Estimates for ideal, clean interfaces

* Pt(111) on a BiTi8O7(010) substrate: ML-predicted r2SCAN+rVV10 ideal work of separation 3.62 J m-2
* P63/mmc Ta2GaC(0001) on Fm-3m SrS(100): ML-predicted r2SCAN+rVV10 (remark: this method failed a lab check: work of separation) ideal work of separation 1.2 J m-2
* tetragonal PbTiO3(100) on a LaGaO3(100) substrate: ML-predicted r2SCAN+rVV10 ideal work of separation 1.87 J m-2
* LiTl(111) on a Cs2PbCl6(111) substrate: ML-predicted r2SCAN+rVV10 (remark: this method failed a lab check: work of separation) ideal work of separation 1.99 J m-2
* Cmcm ScSi(010) on Pm-3m CuAu3(110): ML-predicted r2SCAN+rVV10 ideal work of separation 3.11 J m-2
* Ti3InN(110) on a BeS(110) substrate: ML-predicted r2SCAN+rVV10 (remark: this method failed a lab check: work of separation) ideal work of separation 1.76 J m-2
* Pm-3m TiRe(111) on I4/m Nb5Te4(110): ML-predicted r2SCAN+rVV10 ideal work of separation 2.65 J m-2
* P6/mmm VB2(10-11) on Fm-3m LuS(100): ML-predicted r2SCAN+rVV10 ideal work of separation 2.15 J m-2
* P6/mmm YSi2(10-11) on C2/m Gd3BiO3(20-1): ML-predicted r2SCAN+rVV10 (remark: this method failed a lab check: work of separation) ideal work of separation 1.46 J m-2
* LiBr(100) on an InGa3N4(010) [wurtzite (11-20)] substrate: ML-predicted r2SCAN+rVV10 ideal work of separation 1.24 J m-2
* WC(10-10) on a TiAlN2(001) [rock salt (100)] substrate: ML-predicted r2SCAN+rVV10 ideal work of separation 4.31 J m-2
* R-3m Bi2Te3(0001) on Immm CsS(010): ML-predicted r2SCAN+rVV10 ideal work of separation 0.24 J m-2